crystal  space group  method  remark  result
Sr dissolved in Cu at 400 K  -  ML-r2SCAN meta-GGA  -  grain-boundary segregation free energy ΔG_seg -2.0 eV
ZnCdSe (6.25% Zn)/HgZnTe (31.25% Hg) heterojunction, pseudomorphic on ZnTe(001)  -  ML-HSE06 + SOC  this method failed a lab check  ΔEv (Zn0.0625Cd0.9375Se relative to Hg0.3125Zn0.6875Te) -1.0 eV
Ca16Mn7CrBi16  P1  ML-r2SCAN+rVV10  -  G 23 GPa
Au(111) on top of BaF2(110)  -  ML-r2SCAN+rVV10  this method failed a lab check  work of interfacial separation per unit area 0.4 J/m2
single-layer ZrSe2 supported on Ti2CCl2  -  ML-r2SCAN+rVV10 with HSE06 band edges  this method failed a lab check  n-type Schottky barrier height 0.2 eV
amorphous Al38Fe13Te39Se10  -  ML-r2SCAN meta-GGA  a learned potential made the glass  static relative permittivity 13
amorphous Fe61Ti39 oxide  -  ML-r2SCAN with HSE06's shift  a learned potential made the glass; this method failed a lab check  predicted Tauc band gap 3.9 eV
La3Zr3TiS8  R-3m  ML-r2SCAN meta-GGA  -  predicted band gap 0.0 eV
Nb14IrPt  Cmmm  ML-r2SCAN meta-GGA  -  G 65 GPa
YNbC  C2/m  ML-r2SCAN meta-GGA  -  bulk elastic modulus 108 GPa
HfSiO4–Ti3Ta interface  -  ML-r2SCAN meta-GGA  a learned potential made the glass  ideal work of separation with unrelaxed surfaces 3.2 J/m2
CsClO4  P2/c  ML-r2SCAN+rVV10  -  G 7 GPa